Estimates, from a fitted model

# ML-estimated bulk modulus K [GPa]; ML-estimated formation enthalpy [eV/atom]; ML-estimated Young's modulus E [GPa]; ML-estimated room-temperature thermal conductivity [W/(m K)]; ML-estimated volume per atom [Å³]
BiCO3F: 65 -1.67 78 1.08 12.62
Ir2S: 224 -0.11 210 42.2 15.54
Ni2B3: 244 -0.21 320 49.4 7.88
Dy5Al9Si3B4C4: 119 -0.49 190 25.4 14.77
Mg2FeBr0.3N0.7O6: 98 -1.84 110 3.75 11.66
B6Co12H: 242 -0.22 280 22.0 8.63
SrAl2Si1.94Ge0.06 (P-3m1, No. 164): 63 -0.36 90 6.3 22.7
La0.02VB1.98: 255 -0.71 553 76 8.04